Rough figures, taken from calculations and perturbed at random

According to approximate hybrid DFT (HSE06), V_N–V_Ga in alpha-gallium(III) nitride has a transition level above valence band (0/-1) of 1.2 eV.
According to approximate hybrid DFT (HSE06), V_C in 4H-carborundum [P6₃mc] has a transition level above valence band (0/-1) of 2.59 eV.
At the approximate hybrid DFT (HSE06) level, Si_Al–Mg_Al in alpha-aluminium oxide (remark: some electrons of Mg_Al–Si_Al(-4) may be the host's own) shows a transition level above valence band (-2/-4) of 8.01 eV.
At the approximate hybrid DFT (HSE06) level, interstitial Co in diamond cubic Si [Fd-3m] shows a transition level above valence band (+1/0) of 1.49 eV.
According to approximate hybrid DFT (HSE06), Mg_Hf–Ba_Hf in monoclinic hafnium dioxide (remark: the host may rearrange around Ba_Hf–Mg_Hf(0); the host may rearrange around Ba_Hf–Mg_Hf(-2)) has a transition level above valence band (0/-2) of 0.56 eV.
According to approximate hybrid DFT (HSE06), Nb_Zr–N_O in monoclinic zirconium oxide has a transition level above valence band (-1/-2) of 4.73 eV.
According to approximate hybrid DFT (HSE06), N on O's site next to a vacancy of Ga in β-Ga2O3 [C2/m] (remark: N_O–v_Ga(-4) may not be converged; N_O–v_Ga can rearrange into a lower defect) has a transition level above valence band (-3/-4) of 3.25 eV.
At the approximate hybrid DFT (HSE06) level, Si_Hf in monoclinic HfZrO₄ (hafnium zirconate) [Pc] (ordered alloy phase) (remark: some electrons of Si_Hf(-2) may be the host's own) shows a transition level above valence band (-1/-2) of 5.01 eV.
According to approximate hybrid DFT (HSE06), Hᵢ–As_B in c-boron monoarsenide has a transition level above valence band (0/-1) of 1.43 eV.